Calculated results with some random noise added

The Sn_Hf-Ti_Hf complex in monoclinic HfO2 was studied in approximate HSE06, where its +1/0 thermodynamic level (from VBM) equals 0.74 eV. A complex of the P-on-Si substitution and interstitial C at nearest-neighbour separation in 4H-SiC was studied in approximate HSE06, where its ε(+1/0) above the valence band maximum equals 1.86 eV.